Values estimated by a neural network for possibly hypothetical materials:

Calculations on Ag$_{2}$BiSbTe$_{4}$ (space group I-4m2) with ML-r²SCAN+rVV10 yield a plasma frequency of 2.45 eV.